Machine-learning estimates, not calculations

At the ML-r²SCAN+rVV10 level, a Nb (111)/NbIr (110) stack shows a work of separation W$_{sep}$ of 4.96 J m-2.
At the ML-r²SCAN+rVV10 level, P42/mnm MgF2(100) on R-3m TlBiTe2(0001) shows a work of separation W$_{sep}$ of 0.23 J m-2.
At the ML-r²SCAN+rVV10 level, a Ni$_{3}$Si (111)/Zr$_{5}$Ge$_{3}$ (0001) stack shows a work of separation W$_{sep}$ of 3.75 J m-2.
At the ML-r²SCAN+rVV10 level, P6/mmm YSi2(11-20) on P63/mmc Tc(0001) shows a work of separation W$_{sep}$ of 3.63 J m-2.
At the ML-r²SCAN+rVV10 level, a Rh (111) coating on bixbyite-structured Y$_{2}$O$_{3}$ (110) (remark: this method failed a lab check: a work of adhesion's change between two substrates) shows a work of separation W$_{sep}$ of 2.03 J m-2.
According to ML-r²SCAN+rVV10, a MoN (11-20)/Ba$_{3}$V$_{2}$O$_{8}$ (0001) stack (remark: this method failed a lab check: work of separation) has a work of separation W$_{sep}$ of 1.23 J m-2.
At the ML-r²SCAN+rVV10 level, a NbGe$_{2}$ (0001)/GeSb$_{2}$Te$_{4}$ (0001) stack (remark: this method failed a lab check: work of separation) shows a work of separation W$_{sep}$ of 1.05 J m-2.
At the ML-r²SCAN+rVV10 level, a Pt$_{2}$Ge (11-21)/LaPd$_{3}$ (111) stack shows a work of separation W$_{sep}$ of 2.92 J m-2.
At the ML-r²SCAN+rVV10 level, a BaSb$_{2}$O$_{6}$ (11-20)/SnO$_{2}$ (101) stack shows a work of separation W$_{sep}$ of 1.63 J m-2.
According to ML-r²SCAN+rVV10, a GdScO$_{3}$ (001)/NaI (110) stack has a work of separation W$_{sep}$ of 0.48 J m-2.
At the ML-r²SCAN+rVV10 level, an Al (100)/BaZnO$_{2}$ (10-10) stack (remark: this method failed a lab check: work of separation) shows a work of separation W$_{sep}$ of 1.68 J m-2.
At the ML-r²SCAN+rVV10 level, an Ag (110)/YbHg (110) stack shows a work of separation W$_{sep}$ of 2.08 J m-2.
According to ML-r²SCAN+rVV10, a Mo$_{2}$N (100)/HoS (100) stack has a work of separation W$_{sep}$ of 1.96 J m-2.
According to ML-r²SCAN+rVV10, a V$_{2}$AlC (0001)/NbSe$_{2}$ (0001) stack has a work of separation W$_{sep}$ of 2.79 J m-2.
At the ML-r²SCAN+rVV10 level, a HfSiS (001)/YZn (111) stack shows a work of separation W$_{sep}$ of 1.32 J m-2.
According to ML-r²SCAN+rVV10, a TiSi$_{2}$ (111) [Fddd]/PdSb$_{2}$ (111) stack has a work of separation W$_{sep}$ of 2.37 J m-2.